Estimated by a model fitted to DFT

2H-tungsten(IV) selenide, Si_W-N_Se complex | estimated hybrid DFT (HSE06) | pairing energy (energy released on pairing) for (N_Se-Si_W)′′′ from N_Se′ + Si_W′′ -0.86 eV